Learned estimates of DFT results for possibly hypothetical materials:

Q: What does ML-r²SCAN with HSE06 band edges give for substitutional nitrogen on the oxygen site in AgSnO(AsO4) in C2/c, #15 (remark: further charges may be stable)?
A: The ε(0/-1) − Ev is 1.5 eV.

Q: What does ML-DD-RSH-CAM give for substitutional bismuth on the silicon site in SiO2 (silicon(IV) oxide) in P3_221, #154 (remark: further charges may be stable)?
A: The ε(0/-1) − Ev is 5.6 eV.

Task: estimate the ML-hybrid DFT (HSE06) result for As on Se's site in Cu2Al2TeSe3 in C2 (remark: further charges may be stable).
Answer: ε(0/-1) − Ev 0.5 eV

Q: What does ML-r²SCAN with HSE06 band edges give for a niobium antisite on the ruthenium site in RuNb2O6 in P4_2/mnm, #136 (remark: further charges may be stable)?
A: The ε(0/-1) − Ev is 1.3 eV.